formula  space group  method  electron effective mass [m_e]
HgGa2O6  P4cc, no. 103  ML-r2SCAN+U  0.8
Cs3Na2PdBr9  P321, no. 150  ML-r2SCAN  1.7
Cs2Sc2ZrS6  C2/m, no. 12  ML-r2SCAN+rVV10  0.8
Ca3SiAg2As4  P21, no. 4  ML-r2SCAN, without spin-orbit coupling, over all directions  0.4
Rb2TeI4  I4/mmm, no. 139  ML-r2SCAN  0.5
C14H15BrO5  P1  ML-r2SCAN+rVV10  8
C8H8Te4  P21/c, no. 14  ML-r2SCAN+rVV10  1.1
BaSr4Mn5O11  P-1  ML-r2SCAN+U  2.3
RuSiON5H12F7  Pc, no. 7  ML-r2SCAN+rVV10  26
Sr4Nb2O9  P-3c1, no. 165  ML-r2SCAN  3
RhF4  P21/c  ML-r2SCAN+rVV10  16
CeB2O4F  Pbca, no. 61  ML-r2SCAN+U  48
C14H18O12Ti2Zn  P-1, no. 2  ML-r2SCAN+rVV10  13
Sr2InGaS5  Cmc21, no. 36  ML-r2SCAN  0.4
C13H14F2B2Sn  P21/m  ML-r2SCAN+rVV10  2.7
GaP3  Pna21  ML-r2SCAN+rVV10  0.5
ordered Mg3Sb1.5P0.5  P21/c, no. 14  ML-r2SCAN+rVV10  0.3
SrGeRuO5  C2/c, no. 15  ML-r2SCAN  1.4
Na5Al(SbO4)2F2  Pna21  ML-r2SCAN  0.5
K2Tl6Zn3Pd2Cl18  Pnma, no. 62  ML-r2SCAN+rVV10  6
Th4PaO10  R3m, no. 160  ML-r2SCAN  5
Tl2TiSb2S6  C2/m  ML-r2SCAN+rVV10  2.1
SrGdCuCoO5  P4mm, no. 99  ML-r2SCAN+U  1.0
C28H46Na2N4  P-1  ML-r2SCAN+rVV10  5
Cs4KH3IF  C2/c, no. 15  ML-r2SCAN+rVV10  0.7
Rb2S2  Immm, no. 71  ML-r2SCAN+rVV10  0.6
CdTeSe3  P21/m, no. 11  ML-r2SCAN+rVV10  0.3
Mn9As2Se6  Pm, no. 6  ML-r2SCAN  1.9
Ga6Ag3AsSe7S3  P-1, no. 2  ML-r2SCAN  0.24
KAgHfF6  P-31c  ML-r2SCAN  0.7
Ti4H6Mn2O6  P21/c, no. 14  ML-r2SCAN+U+rVV10  3
Ba6Y2Ga4O15  I4mm, no. 107  ML-r2SCAN  0.5